Surrogate-model predictions

Crystal  Theory  Remark  Work of separation (WoS) [J m⁻²]
P-3m1 Ag2F(01-11) on R-3m RbSmSe2(10-14)  ML-estimated r2SCAN+rVV10  this method failed a lab check: work of separation  0.93